Approximate values from a learned model for possibly hypothetical materials (not first-principles results).

At the ML-r2SCAN+U+rVV10 level, Cs₇Li₇Mn₃PbBr₂₉ (space group C2/m) shows a mean phonon frequency of 116 cm-1.
According to ML-DFT (r2SCAN), GaFe7 (space group Fm-3m) has a mean phonon frequency of 205 cm-1.
At the ML-DFT (r2SCAN) level, ordered Be₃Si₃SbAs₅.₅P₁.₅ (space group C2/m) shows a mean phonon frequency of 289 cm-1.
According to ML-DFT (r2SCAN), the strontium thulium hafnium oxide Sr₂TmHfO₆ (space group Pnma) has a mean phonon frequency of 263 cm-1.
At the ML-DFT (r2SCAN) level, the gallium lutetium selenide GaLu₄Se₈ (space group F4̄3m) shows a mean phonon frequency of 127 cm-1.
According to ML-DFT (r2SCAN), Fe3Co (space group P-1) has a mean phonon frequency of 229 cm-1.
At the ML-DFT (r2SCAN) level, Ca2GeMo6Pt3Rh12 (space group P1) shows a mean phonon frequency of 164 cm-1.
According to ML-DFT (r2SCAN), the cerium tin oxide Ce₃Sn₇O₂₀ (space group Cmmm) has a mean phonon frequency of 351 cm-1.
At the ML-DFT (r2SCAN) level, the lithium barium beryllium telluride Li₂BaBe₄Te₆ (space group P4/ncc) shows a mean phonon frequency of 214 cm-1.
According to ML-DFT (r2SCAN), the barium tantalum oxide BaTa₂O₆ (space group P4/mmm) has a mean phonon frequency of 327 cm-1.
At the ML-r2SCAN+rVV10 level, Cs₂CO₃ (space group C2/m) shows a mean phonon frequency of 396 cm-1.
At the ML-r2SCAN+rVV10 level, the lead yttrium indium sulfide Pb₂YInS₅ (space group Cmc2₁) shows a mean phonon frequency of 163 cm-1.
According to ML-r2SCAN+rVV10, In₇Sb₂As₇P₆ (space group C2) has a mean phonon frequency of 180 cm-1.
At the ML-r2SCAN+U+rVV10 level, Sn3VO5 (space group C2/m) shows a mean phonon frequency of 301 cm-1.
At the ML-r2SCAN+rVV10 level, MgIn₆Te₄Se₆ (space group I4̄) shows a mean phonon frequency of 128 cm-1.
According to ML-DFT (r2SCAN), CoS (space group P63/mmc) has a mean phonon frequency of 219 cm-1.
At the ML-DFT (r2SCAN) level, Cs4ZnO3 (space group P21/c) shows a mean phonon frequency of 157 cm-1.
At the ML-r2SCAN+U level, NiRuF6 (space group R-3) shows a mean phonon frequency of 306 cm-1.
According to ML-DFT (r2SCAN), K₂ZnGe₂O₆ (space group C222₁) has a mean phonon frequency of 335 cm-1.
At the ML-DFT (r2SCAN) level, the lithium niobium selenide LiNbSe₃ (space group Cmcm) shows a mean phonon frequency of 173 cm-1.
At the ML-r2SCAN+rVV10 level, K2PoAt6 (space group Fm-3m) shows a mean phonon frequency of 65 cm-1.
At the ML-DFT (r2SCAN) level, the praseodymium osmium carbide PrOs₂C₂ (space group Fddd) shows a mean phonon frequency of 321 cm-1.
According to ML-DFT (r2SCAN), Li₄SiAg₂Ge₂S₉ (space group Cm) has a mean phonon frequency of 243 cm-1.
According to ML-r2SCAN+rVV10, chalcopyrite AgGaTe₂ has a mean phonon frequency of 117 cm-1.
At the ML-DFT (r2SCAN) level, the barium iridium oxide Ba₃IrO₆ (space group R3̄) shows a mean phonon frequency of 271 cm-1.
According to ML-DFT (r2SCAN), Sm3RuO7 (space group Amm2) has a mean phonon frequency of 320 cm-1.
At the ML-DFT (r2SCAN) level, CsKNa4BiBO6 (space group P42/mmc) shows a mean phonon frequency of 319 cm-1.
According to ML-r2SCAN+rVV10, the silver indium arsenide AgIn₂As₃ (space group Cc) has a mean phonon frequency of 137 cm-1.
At the ML-r2SCAN+rVV10 level, AsOS (space group P21) shows a mean phonon frequency of 294 cm-1.
According to ML-DFT (r2SCAN), ordered ZnGeAs₁.₅P₀.₅ (space group C2) has a mean phonon frequency of 193 cm-1.
According to ML-r2SCAN+rVV10, the silver indium sulfide AgIn₅S₈ (space group P4̄2m) has a mean phonon frequency of 188 cm-1.
According to ML-DFT (r2SCAN), Li₆DyAl₅Cd₃Sn (space group Fm3̄m) has a mean phonon frequency of 206 cm-1.